Surrogate-model predictions

| compound | method | remark | result |
|---|---|---|---|
| AuZn(100)/AuSn4(110) stack | ML-r2SCAN+rVV10 | - | work per unit area to separate the interface into two free surfaces 1.5 J m-2 |
| Au(111)/CoGe2(110) stack | ML-r2SCAN+rVV10 | - | work per unit area to separate the interface into two free surfaces 2.3 J m-2 |
| PtTe2(0001)/Pt3Te4(0001) stack | ML-r2SCAN+rVV10 | - | work per unit area to separate the interface into two free surfaces 0.6 J m-2 |
| Pd2B(101)/WC(10-10) stack | ML-r2SCAN+rVV10 | - | work per unit area to separate the interface into two free surfaces 3.1 J m-2 |
| AgGaS2(101)/ThO2(110) stack | ML-r2SCAN+rVV10 | - | work per unit area to separate the interface into two free surfaces 0.9 J m-2 |
| AlTi4N3(0001)/Au(111) stack | ML-r2SCAN+rVV10 | - | work per unit area to separate the interface into two free surfaces 4.6 J m-2 |
| PrPt2(111)/Au(100) stack | ML-r2SCAN+rVV10 | - | work per unit area to separate the interface into two free surfaces 3 J m-2 |
| Fm-3m Al(111) on Pm-3m PrHg(111) | ML-r2SCAN+rVV10 | - | work per unit area to separate the interface into two free surfaces 1.9 J m-2 |
| Au(100)/RbTmO2(0001) stack | ML-r2SCAN+rVV10 | this method failed a lab check: work of separation | work per unit area to separate the interface into two free surfaces 0.5 J m-2 |
| Cmcm LaRh(010) on I4/mmm Sr3Ti2O7(001) | ML-r2SCAN+rVV10 | this method failed a lab check: work of separation | work per unit area to separate the interface into two free surfaces 1.7 J m-2 |
| monoclinic BiVO4(11-1)/MoSe2(0001) stack | ML-r2SCAN+rVV10 | - | work per unit area to separate the interface into two free surfaces 0.3 J m-2 |
| ilmenite-type CaSnO3(0001)/ε-GaSe(0001) stack | ML-r2SCAN+rVV10 | - | work per unit area to separate the interface into two free surfaces 0.3 J m-2 |
| RuS2(100)/SrHfO3(010) stack | ML-r2SCAN+rVV10 | - | work per unit area to separate the interface into two free surfaces 1.1 J m-2 |
| VIr3(110)/PtIn2(111) stack | ML-r2SCAN+rVV10 | - | work per unit area to separate the interface into two free surfaces 3.3 J m-2 |
| LaCu2(10-10)/BaNbO3(100) stack | ML-r2SCAN+rVV10 | - | work per unit area to separate the interface into two free surfaces 2.5 J m-2 |
| TiTe2(0001)/DyCl3(021) stack | ML-r2SCAN+rVV10 | this method failed a lab check: work of separation | work per unit area to separate the interface into two free surfaces 0.1 J m-2 |
| TiSi(210)/YCu5(10-10) stack | ML-r2SCAN+rVV10 | - | work per unit area to separate the interface into two free surfaces 2.6 J m-2 |
| Nb2Se3(10-1)/CrSBr(001) stack | ML-r2SCAN+rVV10 | this method failed a lab check: work of separation | work per unit area to separate the interface into two free surfaces 0.3 J m-2 |
| orthorhombic perovskite-structured LaInO3(001) with a Na(110) overlayer | ML-r2SCAN+rVV10 | this method failed a lab check: a work of adhesion's change between two substrates | reversible work per unit area to separate the interface into two free surfaces 1.2 J m-2 |
| VP(10-10)/BaHCl(101) stack | ML-r2SCAN+rVV10 | this method failed a lab check: work of separation | work per unit area to separate the interface into two free surfaces 0.5 J m-2 |
| PtS(110)/RuAl2(111) stack | ML-r2SCAN+rVV10 | - | work per unit area to separate the interface into two free surfaces 2.6 J m-2 |
| LaRu2(111)/Os(10-11) stack | ML-r2SCAN+rVV10 | - | work per unit area to separate the interface into two free surfaces 3.9 J m-2 |
| Co2Al9(011)/CdGeAs2(100) stack | ML-r2SCAN+rVV10 | this method failed a lab check: work of separation | work per unit area to separate the interface into two free surfaces 1.7 J m-2 |
| PtGe2(101)/hexagonal CdS(10-10) stack | ML-r2SCAN+rVV10 | this method failed a lab check: work of separation | work per unit area to separate the interface into two free surfaces 0.9 J m-2 |
| cubic La(100)/Cu3Au(100) stack | ML-r2SCAN+rVV10 | - | work per unit area to separate the interface into two free surfaces 2.9 J m-2 |
| Ca-terminated orthorhombic perovskite-structured CaSnO3(010) with a Pb(111) overlayer | ML-r2SCAN+rVV10 | this method failed a lab check: a work of adhesion's change between two substrates | reversible work per unit area to separate the interface into two free surfaces 0.5 J m-2 |
| Ta2C(01-11)/ScSb(100) stack | ML-r2SCAN+rVV10 | - | work per unit area to separate the interface into two free surfaces 2.2 J m-2 |
| FeCo(110)/InP(110) stack | ML-r2SCAN+rVV10 | this method failed a lab check: work of separation | work per unit area to separate the interface into two free surfaces 2.6 J m-2 |
| GaPO4(10-10)/Bi2MgO6(101) stack | ML-r2SCAN+rVV10 | - | work per unit area to separate the interface into two free surfaces 1.1 J m-2 |
| Fd-3m Ge(111) on R-3m RbYS2(0001) | ML-r2SCAN+rVV10 | - | work per unit area to separate the interface into two free surfaces 0.3 J m-2 |
| TiSi(001)/Nb4AlC3(0001) stack | ML-r2SCAN+rVV10 | - | work per unit area to separate the interface into two free surfaces 3.8 J m-2 |
| Zr5Te4(110)/TeO2(100) stack | ML-r2SCAN+rVV10 | this method failed a lab check: work of separation | work per unit area to separate the interface into two free surfaces 1.5 J m-2 |